Surrogate-model predictions (not first-principles results):

formula  symmetry  method  shear modulus [GPa]
InAg4Bi7I28  R3m  ML-r²SCAN+rVV10  6.6
NaRhPdSb  P4/nmm  ML-r2SCAN  30.1